titanium nitride (100) deposited on silicon carbide (100) (F$\bar{4}$3m) by ML-r2SCAN+rVV10 with HSE06 band edges (remark: this method failed a lab check) → electron barrier 0.80 eV
amorphous Ga59Pb41 oxide by ML-r2SCAN+rVV10 (remark: a learned potential made the glass) → formation energy -1.73 eV/atom
Sr$_2$Y$_2$Ge$_2$O in I4/mmm, #139 by ML-r2SCAN+rVV10 → formation energy -1.62 eV/atom
BaSbAs (100) surface in Amm2, #38 by ML-r2SCAN+rVV10 → work function 3.26 eV
interface of In$_x$Ga$_{1-x}$As (x = 0.25) with GaAs$_{1-x}$Sb$_x$ (x = 0.6875) on GaAs(001) by ML-HSE06 + spin-orbit coupling (remark: this method failed a lab check) → electron barrier from the first layer into the second 0.43 eV
Na4FeN2 in P-1 by ML-DFT (r2SCAN) → mean electron effective mass 0.91 m_e
Ba$_3$Pt (11$\bar{2}$1) surface in P6/mmm, #191 by ML-DFT (r2SCAN) → surface energy 0.32 J/m2
Mg$_4$OTe$_3$ in Pmn2$_1$, #31, interstitial O by ML-hybrid DFT (HSE06) (remark: further charges may be stable) → transition level above valence band (+1/0) 0.40 eV
ZrRhGe in Pnma by ML-DFT (r2SCAN) → phonon-limited resistivity at 300 K 81 μΩ cm
La2Au4Ga3Al in P-4m2, Al and Ga on each other's sites, charge: 0 by ML-DFT (r2SCAN) → energy to exchange two nearby atoms -0.10 eV
CdGa$_4$As$_4$Te in R3m, #160 by ML-DFT (r2SCAN) → mean lattice thermal conductivity with one isotope of each element at 300 K by the Boltzmann equation in r2SCAN 9.0 W/(m K)
Er$_2$Ir$_3$Ge$_5$ in P$\bar{4}$, #81 by ML-DFT (r2SCAN) → formation energy -0.74 eV/atom